| crystal | symmetry | system | functional | remark | result |
|---|---|---|---|---|---|
| Rb₂ZrICl₅ | I4mm | - | ML-r2SCAN+rVV10 | without LO-TO splitting | top optical phonon 337 cm-1 |
| I41md NbAs(001) on Pmc21 AlGaN2(110) [wurtzite (10-10)], fit 2 | - | - | ML-r2SCAN+rVV10 with HSE06 band edges | this method failed a lab check | electron barrier 1.8 eV |
| α-anhydrous magnesium sulfate | - | Ni substituting for Mg | ML-r2SCAN with HSE06 band edges | further charges may be stable | transition level above valence band (0/-1) 5.6 eV |
| Cs₃K₂NaPa₂Te₈ | P2₁/c | - | ML-r2SCAN+rVV10 | - | energy of formation -1.2 eV/atom |
| In0.625Al0.375As0.5P0.5/In0.4375Al0.5Ga0.0625Sb on InP(110) | - | - | ML-HSE06 + spin-orbit coupling | this method failed a lab check | electron barrier from the first layer into the second 0.2 eV |
| In₀.₅Ga₀.₅As₀.₀₆₂₅Sb₀.₉₃₇₅/CdSe heterojunction grown on GaSb(001) | - | - | ML-HSE06 + spin-orbit coupling | this method failed a lab check | electron barrier from the first layer into the second -0.4 eV |
| scandium orthotantalate (ScTaO₄) | Pnc2 | W substituting for Ta | ML-r2SCAN with HSE06 band edges | further charges may be stable | transition level above valence band (0/-1) 4.4 eV |
| CaHfO₃/Ca₀.₅Pb₀.₅SnO₃ heterojunction grown on SrTiO₃(001) | - | - | an ML model of a dielectric-dependent hybrid + spin-orbit coupling | this method failed a lab check | electron barrier from the first layer into the second -2.1 eV |
| a-Sb₃₄Se₂₁Si₄₀Te₅ | - | - | ML-r2SCAN+rVV10 | a learned potential made the glass | density 4.5 g/cm³ |
| CZGeSe (Cu₂ZnGeSe₄) | I4̄2m | Al substituting for Zn, optimal growth conditions for forming the defect | ML-r2SCAN with HSE06 band edges | further charges may be stable | formation energy with Fermi level in mid gap 0.4 eV |
| orthorhombic W₂C(010) deposited on tetragonal BiOCl(001) | - | - | ML-r2SCAN+rVV10 with HSE06 band edges | this method failed a lab check | electron barrier -0.3 eV |
| LaCu3Al2 | P6/mmm | (11-20) surface | ML-DFT (r2SCAN) | - | adsorption energy of C by r2SCAN 2.2 eV |